CaCdSe2 (I41/amd); ML-r²SCAN; m_pol (holes): 1.14 mₑ
CsBi(CO3)2 (R-3); ML-r²SCAN+U shifted to the HSE06 gap; direct-transition absorption onset at α = 10 × 10⁴ cm⁻¹: 5.39 eV